crystal  symmetry  functional  result
ordered PtPbSe₁.₅S₁.₅  P2₁/c  ML-r2SCAN  clamped-ion permittivity ε∞ computed with the r2SCAN functional 14
GaLaPo₂  R-3m  ML-r2SCAN  clamped-ion permittivity ε∞ computed with the r2SCAN functional 13
ClCoNa₃O₆Si₂  Fd-3  ML-HSE06  high-frequency dielectric constant 2.5
Na₂O₈RbScV₂  P-3m1  ML-r2SCAN  clamped-ion permittivity ε∞ computed with the r2SCAN functional 3.3
Ag₂Bi₃NaS₆  R-3m  ML-r2SCAN and PBEsol+U  high-frequency dielectric constant 14
FORh  P4₂/mmc  ML-r2SCAN  clamped-ion permittivity ε∞ computed with the r2SCAN functional 10
KMo₂O₁₄Ta₃  R-3m  ML-r2SCAN  clamped-ion permittivity ε∞ computed with the r2SCAN functional 3.9
elpasolite-type AlF₆H₈N₂Na  -  ML-HSE06  high-frequency dielectric constant 2.0
SrFe(AsO4)2  C2/m  ML-HSE06  high-frequency dielectric constant 4.0
Li17IrTa18O36  P-3m1  ML-r2SCAN  high-frequency dielectric constant 6.9
silver perrhenate  Im-3m  ML-r2SCAN  high-frequency dielectric constant 3.4
CaZr(PO4)2  Pnma  ML-HSE06  high-frequency dielectric constant 2.9
Mn2InSbO6  R3  ML-HSE06  high-frequency dielectric constant 4.1
Ta2CdO5F2  P-4m2  ML-HSE06  high-frequency dielectric constant 3.7
Cd₃Cs₂S₆  C2/c  ML-r2SCAN and r2SCAN+rVV10  high-frequency dielectric constant 4.4
CrO₆Sr₂Zr  P-1  ML-r2SCAN+U and HSE06  high-frequency dielectric constant 5.0
K4Mg2OSe3  Pm  ML-r2SCAN  high-frequency dielectric constant 3.4
ordered Rb₀.₅Li₁.₅S  C2/m  ML-r2SCAN and r2SCAN+rVV10  high-frequency dielectric constant 3.4
As4S5  P21/m  ML-r2SCAN  clamped-ion permittivity ε∞ computed with the r2SCAN functional 6.0
yttrium thiophosphate  I4₁/acd  ML-HSE06  high-frequency dielectric constant 5.3
Ca3BiIrO6  R-3c  ML-HSE06  high-frequency dielectric constant 5.0
CdS₂Sb₂Se₂  Pnma  ML-r2SCAN  high-frequency dielectric constant 10
Tl2SrTiS4  I-42m  ML-HSE06  high-frequency dielectric constant 6.2
Na₃O₃Y  Pm-3m  ML-r2SCANh  high-frequency dielectric constant 3.0